Estimates for ideal, clean interfaces

orthorhombic ZrPtGe(100)/orthorhombic Ir3Si4(100) interface by ML-estimated r2SCAN+rVV10 -> work of separation 4.25 J/m²
face-centered cubic rhodium(111)/rhombohedral barium hexafluorosilicate (11-20) interface by ML-estimated r2SCAN+rVV10 (remark: this method failed a lab check: work of separation) -> work of separation 0.41 J/m²
cubic nickel monoaluminide (110)/cubic CoGa(110) interface by ML-estimated r2SCAN+rVV10 -> work of separation 3.86 J/m²
cubic actinium dihydride (111)/cubic HoTl(110) interface by ML-estimated r2SCAN+rVV10 -> work of separation 1.49 J/m²
CsCl-type TbMg(111)/cubic ZrRu(110) interface by ML-estimated r2SCAN+rVV10 -> work of separation 2.76 J/m²
orthorhombic Sr3Sn2O7(100)/B1 lithium fluoride (100) interface by ML-estimated r2SCAN+rVV10 -> work of separation 0.62 J/m²
tetragonal tin monoxide (001)/ReO3-type uranium trioxide (100) interface by ML-estimated r2SCAN+rVV10 -> work of separation 0.59 J/m²
fcc copper(110)/orthorhombic SrCaSn(100) interface by ML-estimated r2SCAN+rVV10 (remark: this method failed a lab check: work of separation) -> work of separation 1.69 J/m²
cubic iridium(110)/cubic silicon(100) interface by ML-estimated r2SCAN+rVV10 (remark: this method failed a lab check: work of separation) -> work of separation 4.98 J/m²
tetragonal Sr4P2O(101)/cubic gallium antimonide (110) interface by ML-estimated r2SCAN+rVV10 -> work of separation 0.82 J/m²
lanthanum(001) deposited on nickel germanide (011) by ML-estimated r2SCAN+rVV10 (remark: this method has passed no lab check, and failed one on pairs that react) -> work of separation 2.79 J/m²
tetragonal Hf2Ge(112)/orthorhombic gadolinium aluminate (110) interface by ML-estimated r2SCAN+rVV10 (remark: this method failed a lab check: work of separation) -> work of separation 2.21 J/m²
monoclinic niobium diantimonide (20-1)/cubic zinc telluride (110) interface by ML-estimated r2SCAN+rVV10 (remark: this method failed a lab check: work of separation) -> work of separation 0.4 J/m²
cubic LaRh2(100)/tetragonal dihafnium silicide (101) interface by ML-estimated r2SCAN+rVV10 -> work of separation 3.97 J/m²
hexagonal YCu5(11-21)/hexagonal dysprosium(10-11) interface by ML-estimated r2SCAN+rVV10 -> work of separation 2.74 J/m²
cubic ScPt(111)/tetragonal Th2N2Te(101) interface by ML-estimated r2SCAN+rVV10 (remark: this method failed a lab check: work of separation) -> work of separation 1.52 J/m²
monoclinic Ni3Sn4(100)/tetragonal iron platinum (001) interface by ML-estimated r2SCAN+rVV10 -> work of separation 3.61 J/m²
P6/mmm NbB2(11-20) on P-3m1 CaMg2As2(10-11) by ML-estimated r2SCAN+rVV10 (remark: this method failed a lab check: work of separation) -> work of separation 1.29 J/m²
NaCl-type thorium monophosphide (100)/cubic cadmium selenide (100) interface by ML-estimated r2SCAN+rVV10 (remark: this method failed a lab check: work of separation) -> work of separation 1.29 J/m²
MAX-phase Ti2GaN(0001)/L12 VRh3(111) interface by ML-estimated r2SCAN+rVV10 -> work of separation 5.44 J/m²
hexagonal BaAg5(0001)/rhombohedral B13C2(01-12) interface by ML-estimated r2SCAN+rVV10 -> work of separation 2.46 J/m²
orthorhombic yttrium orthoaluminate (100)/rhombohedral RbDyO2(10-14) interface by ML-estimated r2SCAN+rVV10 -> work of separation 1.23 J/m²
hexagonal thallium indium disulfide (0001)/trigonal SrMg2As2(0001) interface by ML-estimated r2SCAN+rVV10 -> work of separation 0.31 J/m²
anti-ThCr2Si2-type Gd2BiO2(101)/hexagonal Pd2Ge(11-21) interface by ML-estimated r2SCAN+rVV10 -> work of separation 1.35 J/m²